Q: What does ML-r²SCAN give for tetragonal Hf₄NbAl₃ intermetallic (P4/mmm, tetragonal)?
A: The formation energy is -0.3 eV per atom.

Task: estimate the ML-r²SCAN+rVV10 with HSE06 band edges result for ZnGeN₂(010) on cubic PbTiO₃(110).
Answer: valence offset (film less substrate) 0.5 eV